ML-r2SCANh predicts that Al12 Cd1 O24 Sn5 [No. 6] has a formation enthalpy of -2.69 eV/atom.

ML-RPBE gives C1 Sc1 Ta1 (01-11) [No. 156] a ΔE_C (RPBE) of 0.80 eV.

ML-r2SCAN+rVV10 with HSE06 band edges gives Li2AgSb(110)/Ge(100) a valence band lineup (Li2AgSb measured from Ge) of 0.33 eV.

ML-r2SCAN with HSE06's shift gives amorphous Hf-Al-Y-Si-O (cation ratio Hf:Al:Y:Si = 34:32:18:16) (remark: a learned potential made the glass; this method failed a lab check) an estimated Tauc-plot optical bandgap of 5.87 eV.

ML-HSE06 gives ordered Mg0.8Zn0.2Te [No. 36] a formation enthalpy of -0.95 eV/atom.

ML-r2SCAN gives Bi2 O4 Pb1 (103) [No. 139] (from the bulk band edges) an ionization potential (IP) of 4.56 eV.

ML-r2SCAN predicts that Bi4 Nb3 S16 Ta1 (40-1) [No. 12] has an ionization potential (IP) of 5.85 eV.

ML-r2SCAN with HSE06 band edges gives N substituting for O in O2 Zr1 [No. 225] (Δμ at the growth limit of lowest defect ΔHf) (remark: further charges may be stable) a defect formation energy at mid-gap of 1.54 eV.